Surrogate-model predictions

P-421m BaS3(001) on Fd-3m Y2Ti2O7(100) by ML-predicted r²SCAN+rVV10 => work of separation W_sep 0.9 J m⁻²
cubic AuZn (100) on top of cubic MgAl2O4 (110) by ML-predicted r²SCAN+rVV10 (remark: this method failed a lab check: work of separation) => work of separation W_sep 1.2 J m⁻²
Co2Si-type Ni2Ge (001) on top of cubic ZrC (100) by ML-predicted r²SCAN+rVV10 => work of separation W_sep 3.1 J m⁻²
Pnma CaSnO3(010) on Fm-3m Na2O(110) by ML-predicted r²SCAN+rVV10 => work of separation W_sep 2 J m⁻²
Pm-3m Pd3Sn(111) on R-3m RbNdSe2(10-14) by ML-predicted r²SCAN+rVV10 (remark: this method failed a lab check: work of separation) => work of separation W_sep 0.9 J m⁻²
hexagonal Pd2Ge (10-10) on top of cubic HoTl (110) by ML-predicted r²SCAN+rVV10 => work of separation W_sep 2.8 J m⁻²
cubic Ir (111) on top of γ-Ni (111) by ML-predicted r²SCAN+rVV10 => work of separation W_sep 4.9 J m⁻²
full-Heusler Co2FeAl (111) on top of tetragonal ZrSiS (001) by ML-predicted r²SCAN+rVV10 => work of separation W_sep 1.9 J m⁻²
I4/mmm VNi3(001) on Immm CsS(011) by ML-predicted r²SCAN+rVV10 (remark: this method failed a lab check: work of separation) => work of separation W_sep 1.5 J m⁻²
cubic La (111) on top of orthorhombic Cu2GeTe3 (101) by ML-predicted r²SCAN+rVV10 => work of separation W_sep 2 J m⁻²
CsCl-type YAg (110) on top of tetragonal Ta5Si3 (110) by ML-predicted r²SCAN+rVV10 => work of separation W_sep 3.1 J m⁻²
hexagonal Mg (10-10) on top of orthorhombic RuAs2 (010) by ML-predicted r²SCAN+rVV10 (remark: this method failed a lab check: work of separation) => work of separation W_sep 1.9 J m⁻²